Surrogate-model predictions

According to ML-estimated r²SCAN+rVV10, Ta(110)/MgAl2Se4(0001) (remark: this method failed a lab check: work of separation) has a work per unit area to separate the interface into two free surfaces of 0.88 J m-2.
According to ML-estimated r²SCAN+rVV10, Pm-3m PrB6(111) on Im-3m Li(100) has a work per unit area to separate the interface into two free surfaces of 1.56 J m-2.
At the ML-estimated r²SCAN+rVV10 level, AuSn(10-11)/Na(100) shows a work per unit area to separate the interface into two free surfaces of 1.53 J m-2.
At the ML-estimated r²SCAN+rVV10 level, Mo(110)/Mo3Ga(110) shows a work per unit area to separate the interface into two free surfaces of 5 J m-2.
According to ML-estimated r²SCAN+rVV10, Co2MnGe(110)/CuAu3(111) has a work per unit area to separate the interface into two free surfaces of 2.84 J m-2.
According to ML-estimated r²SCAN+rVV10, Im-3m W(110) on Pnma Pt2Ge3(201) has a work per unit area to separate the interface into two free surfaces of 3.91 J m-2.
At the ML-estimated r²SCAN+rVV10 level, TiAl3(001)/RbNdSe2(0001) (remark: this method failed a lab check: work of separation) shows a work per unit area to separate the interface into two free surfaces of 0.38 J m-2.
According to ML-estimated r²SCAN+rVV10, Pbcn FeAl3Si2(001) on P21/m ZrTe3(001) has a work per unit area to separate the interface into two free surfaces of 0.97 J m-2.
According to ML-estimated r²SCAN+rVV10, Ni3P(101)/Bi2Te2S(0001) (remark: this method failed a lab check: work of separation) has a work per unit area to separate the interface into two free surfaces of 0.99 J m-2.
According to ML-estimated r²SCAN+rVV10, Co2MnAl(110)/ZnSe(110) (remark: this method failed a lab check: work of separation) has a work per unit area to separate the interface into two free surfaces of 1.5 J m-2.
According to ML-estimated r²SCAN+rVV10, AgAlS2(101)/PdSe(001) has a work per unit area to separate the interface into two free surfaces of 0.89 J m-2.
According to ML-estimated r²SCAN+rVV10, TaRu(111)/MoN(10-11) has a work per unit area to separate the interface into two free surfaces of 4.05 J m-2.
According to ML-estimated r²SCAN+rVV10, BaAg2(011)/ZrTe5(010) has a work per unit area to separate the interface into two free surfaces of 1 J m-2.
At the ML-estimated r²SCAN+rVV10 level, PtGe(001)/Ti(0001) shows a work per unit area to separate the interface into two free surfaces of 3.79 J m-2.
At the ML-estimated r²SCAN+rVV10 level, Fm-3m Al(111) on P-3m1 SrMg2As2(0001) (remark: this method failed a lab check: work of separation) shows a work per unit area to separate the interface into two free surfaces of 0.82 J m-2.
At the ML-estimated r²SCAN+rVV10 level, Pd3S(001)/ThTe(110) shows a work per unit area to separate the interface into two free surfaces of 3.33 J m-2.
According to ML-estimated r²SCAN+rVV10, the Si-terminated V3Si(111) (A15 type)/Pt(111) interface (remark: this method has passed no lab check, and failed one on pairs that react) has a reversible work per unit area to separate the interface into two free surfaces of 4.97 J m-2.
At the ML-estimated r²SCAN+rVV10 level, I4/mcm CuAl2(110) on Pnma Co2Si(101) shows a work per unit area to separate the interface into two free surfaces of 4.16 J m-2.
According to ML-estimated r²SCAN+rVV10, Hf5Te4(110)/NaCl(100) (remark: this method failed a lab check: work of separation) has a work per unit area to separate the interface into two free surfaces of 0.41 J m-2.
According to ML-estimated r²SCAN+rVV10, the NiGe(111) (MnP type)/Au(111) interface (remark: this method has passed no lab check, and failed one on pairs that react) has a reversible work per unit area to separate the interface into two free surfaces of 2.18 J m-2.
At the ML-estimated r²SCAN+rVV10 level, AcH2(110)/SrGd2O4(001) (remark: this method failed a lab check: work of separation) shows a work per unit area to separate the interface into two free surfaces of 1.07 J m-2.
At the ML-estimated r²SCAN+rVV10 level, Pd2Si(0001)/SrAg5(0001) shows a work per unit area to separate the interface into two free surfaces of 2.34 J m-2.
According to ML-estimated r²SCAN+rVV10, Pd(100)/NiGe(001) has a work per unit area to separate the interface into two free surfaces of 3.6 J m-2.
According to ML-estimated r²SCAN+rVV10, P-62m TaN(11-20) on P63/mmc MoSe2(0001) (remark: this method failed a lab check: work of separation) has a work per unit area to separate the interface into two free surfaces of 0.37 J m-2.
At the ML-estimated r²SCAN+rVV10 level, P4/mmm SrNb4O6(001) on I4/mmm Ba2PbO4(001) (remark: this method failed a lab check: work of separation) shows a work per unit area to separate the interface into two free surfaces of 2.72 J m-2.
According to ML-estimated r²SCAN+rVV10, Pm-3m LaPd3(100) on Fm-3m YSe(100) has a work per unit area to separate the interface into two free surfaces of 2.57 J m-2.
According to ML-estimated r²SCAN+rVV10, LaCd(100)/MgGeP2(100) (remark: this method failed a lab check: work of separation) has a work per unit area to separate the interface into two free surfaces of 3.28 J m-2.
According to ML-estimated r²SCAN+rVV10, Mo3Ge(100)/Ir4Si5(001) has a work per unit area to separate the interface into two free surfaces of 3.98 J m-2.
According to ML-estimated r²SCAN+rVV10, Pt2Si3(0001)/CaCN2(01-12) (remark: this method failed a lab check: work of separation) has a work per unit area to separate the interface into two free surfaces of 0.77 J m-2.
At the ML-estimated r²SCAN+rVV10 level, WC(10-10)/WB2(10-12) shows a work per unit area to separate the interface into two free surfaces of 4.19 J m-2.
At the ML-estimated r²SCAN+rVV10 level, P21/c HfO2(10-1) on I-42d CuInS2(101) shows a work per unit area to separate the interface into two free surfaces of 1.16 J m-2.
According to ML-estimated r²SCAN+rVV10, Ni3Se2(10-11)/cubic NbN(100) has a work per unit area to separate the interface into two free surfaces of 1.26 J m-2.